Estimates for ideal, clean interfaces

[surrogate r²SCAN+rVV10] Ga(010) in contact with CuAl2-type Ni2B(112) (remark: this method has passed no lab check, and failed one on pairs that react): ideal work of separation (W_sep) = 3.2 J m⁻²
[surrogate r²SCAN+rVV10] P4/mbm YB4(001) on P4132 Nb3Al2C(100): separation work = 4.1 J m⁻²
[surrogate r²SCAN+rVV10] Pb(111) (Fm-3m) covered by V8N(110) (P4_2/mnm): separation work = 2.6 J m⁻²
[surrogate r²SCAN+rVV10] Nb2C(201) (Pnma) covered by La(0001) (P6_3/mmc): separation work = 3.2 J m⁻²
[surrogate r²SCAN+rVV10] CaZn2As2(10-11) (P-3m1) covered by ScAlN2(110) (Pmc2_1) [wurtzite (10-10)]: separation work = 1.3 J m⁻²
[surrogate r²SCAN+rVV10] CoSn(20-21) (P6/mmm) covered by Co2B(101) (I4/mcm): separation work = 3.2 J m⁻²
[surrogate r²SCAN+rVV10] Cs2HgO2(110) (I4/mmm) covered by TiSe2(0001) (P-3m1) (remark: this method failed a lab check: work of separation): separation work = 0.3 J m⁻²
[surrogate r²SCAN+rVV10] Cs2TeBr6(111) (Fm-3m) covered by PdHg(110) (P4/mmm) (remark: this method failed a lab check: work of separation): separation work = 0.4 J m⁻²
[surrogate r²SCAN+rVV10] CuAlO2(11-20) (P6_3/mmc) covered by Al2O3(01-12) (R-3c): separation work = 1.3 J m⁻²
[surrogate r²SCAN+rVV10] TiS3(101) (P2_1/m) covered by Co2Si(100) (Pnma) (remark: this method failed a lab check: work of separation): separation work = 2.8 J m⁻²
[surrogate r²SCAN+rVV10] Mo(110) in contact with rutile-type IrO2(110) (remark: this method has passed no lab check, and failed one on pairs that react): ideal work of separation (W_sep) = 4 J m⁻²
[surrogate r²SCAN+rVV10] Y2C(0001) (R-3m) covered by Y4C5(010) (Pbam): separation work = 2.8 J m⁻²
[surrogate r²SCAN+rVV10] Rb2PbCl6(111) (Fm-3m) covered by Co2Al9(101) (P2_1/c) (remark: this method failed a lab check: work of separation): separation work = 1.8 J m⁻²
[surrogate r²SCAN+rVV10] Ibam Ba2ZnAs2(110) on Cmc21 Rb2Se3(110): separation work = 0.6 J m⁻²
[surrogate r²SCAN+rVV10] Pm-3m MgAg(110) on P41212 TeO2(100) (remark: this method failed a lab check: work of separation): separation work = 2 J m⁻²
[surrogate r²SCAN+rVV10] Ti5Se4(100) (I4/m) covered by PrH2(111) (Fm-3m): separation work = 0.9 J m⁻²
[surrogate r²SCAN+rVV10] CuPd(110) in contact with Ga2O3(010) (β-gallia type) (remark: this method failed a lab check: a work of adhesion's change between two substrates): ideal work of separation (W_sep) = 1.9 J m⁻²
[surrogate r²SCAN+rVV10] Mg(0001) (P6_3/mmc) covered by LaPt2(100) (Fd-3m): separation work = 2.3 J m⁻²
[surrogate r²SCAN+rVV10] I4/mmm NbGa3(112) on Fd-3m LuRh2(110): separation work = 3.4 J m⁻²
[surrogate r²SCAN+rVV10] Fd-3m HfW2(110) on Pm-3n V3Ge(110): separation work = 5.9 J m⁻²
[surrogate r²SCAN+rVV10] YB12(110) (Fm-3m) covered by Zr5Te4(100) (I4/m): separation work = 1.6 J m⁻²
[surrogate r²SCAN+rVV10] NdZn(111) (Pm-3m) covered by ZrRu(110) (Pm-3m): separation work = 2.9 J m⁻²
[surrogate r²SCAN+rVV10] TiIr3(110) (Pm-3m) covered by ScPt(110) (Pm-3m): separation work = 4.3 J m⁻²
[surrogate r²SCAN+rVV10] ErAs(100) (Fm-3m) covered by Ru(0001) (P6_3/mmc): separation work = 2.8 J m⁻²